Surrogate-model predictions

I41/amd Sn(110) on P21212 As2SO6(001) by ML-predicted r2SCAN+rVV10 (remark: this method failed a lab check: work of separation) → W<sub>sep</sub> 0.29 J m-2
P6<sub>3</sub>/mmc Ti<sub>2</sub>AlC(0001) with a Pm-3m Ti<sub>3</sub>InN(100) overlayer by ML-predicted r2SCAN+rVV10 → W<sub>sep</sub> 3.63 J m-2
Fm-3m Pb(111) with a Fm-3m HoTe(100) overlayer by ML-predicted r2SCAN+rVV10 → W<sub>sep</sub> 0.82 J m-2
I4/mmm K<sub>2</sub>HgO<sub>2</sub>(001) with a R3m BaTiO<sub>3</sub>(11-20) overlayer by ML-predicted r2SCAN+rVV10 → W<sub>sep</sub> 0.35 J m-2
R-3c MgCO3(10-14) on P42/mnm MgF2(110) by ML-predicted r2SCAN+rVV10 → W<sub>sep</sub> 0.53 J m-2
Fm-3m ScS(100) with a Pmmn Cu<sub>3</sub>Al(001) overlayer by ML-predicted r2SCAN+rVV10 → W<sub>sep</sub> 1.52 J m-2
P6<sub>3</sub>/mmc LiO(10-12) with an I4/mmm TaNi<sub>2</sub>(112) overlayer by ML-predicted r2SCAN+rVV10 (remark: this method failed a lab check: work of separation) → W<sub>sep</sub> 5.64 J m-2
Fm-3m CoSi<sub>2</sub>(110) with a P4<sub>2</sub>/n Hf<sub>3</sub>Ge(100) overlayer by ML-predicted r2SCAN+rVV10 → W<sub>sep</sub> 4.27 J m-2
Pnma LaAsTe(001) on F-43m BeTe(100) by ML-predicted r2SCAN+rVV10 → W<sub>sep</sub> 0.93 J m-2
Pm-3m PdCu<sub>3</sub>(110) with a Fm-3m Cu(100) overlayer by ML-predicted r2SCAN+rVV10 → W<sub>sep</sub> 3.57 J m-2
Fd-3m MgRh2O4(110) on Fm-3m LiI(110) by ML-predicted r2SCAN+rVV10 → W<sub>sep</sub> 1.48 J m-2
Li(110)–Ta-terminated TaN(0001) (ε-TaN type) interface by ML-predicted r2SCAN+rVV10 (remark: this method has passed no lab check, and failed one on pairs that react) → W<sub>sep</sub> 2.91 J m-2